formula & space group & theory & logarithmic volume derivative of the magnetic moment \\
\hline
VRe$_2$O$_5$ & C2/c, monoclinic & ML-r²SCAN+U & 0.81 \\
Ba$_3$BiSb$_6$Ir$_3$Au$_4$ & C2/m, monoclinic & ML-r²SCAN+rVV10 & 2.60 \\
Ir$_3$Li$_3$Sr$_2$O$_{10}$ & Cc, monoclinic & ML-r2SCAN & 0.68 \\
HfTh2V6O15 & C2/c & ML-r²SCAN+U & 0.26 \\
C$_{10}$H$_{11}$CoPO$_8$ & P2$_1$, monoclinic & ML-r²SCAN+rVV10 & -0.02 \\
Ta$_2$CuF$_{12}$ & P-1, triclinic & ML-r²SCAN+rVV10 & -0.01 \\
TiGd$_3$Cu$_2$S$_8$ & R-3m, rhombohedral & ML-r2SCAN & 0.06 \\
RuBi$_5$Ag$_{18}$Se$_{18}$ & P1, triclinic & ML-r²SCAN+rVV10 & 0.75 \\
Yb2CoP4Ru3 & Pnma & ML-r2SCAN & 3.29 \\
MgCuSbAg & P4mm, tetragonal & ML-r2SCAN & 1.04 \\
C6H12CoN8O8 & P-1 & ML-r²SCAN+rVV10 & -0.03 \\